# Neural-network predictions (not simulated directly)

| formula | method | remark | density (d) [g cm⁻³] |
|---|---|---|---|
| amorphous Mo65C28W7 | ML-r2SCAN | a learned potential made the glass | 9.85 |
| amorphous Si52Cu23La21B4 oxide | ML-r2SCAN+rVV10 | a learned potential made the glass | 3.91 |
| amorphous Si67Al21P7B5 oxide | ML-r2SCAN+rVV10 | a learned potential made the glass | 2.28 |
| amorphous Fe78B18Co4 | ML-r2SCAN | a learned potential made the glass | 7.43 |